Surrogate-model predictions

When interstitial iron neighboring antisite zinc on the oxygen sublattice in wurtzite zinc oxide (P6$_{3}$mc, hexagonal) is calculated with estimated DFT-HSE06, the binding energy (positive if they attract) (Zn_O(+4) + Fe_i(+2) → Zn_O–Fe_i(+6)) is -1.76 eV.

We ran ML-predicted DFT-HSE06 on interstitial nickel neighboring yttrium on the hafnium site in m-hafnia and found that its binding energy (positive if they attract) (Y_Hf(-1) + Ni_i(-2) → Y_Hf–Ni_i(-3)) is -0.09 eV.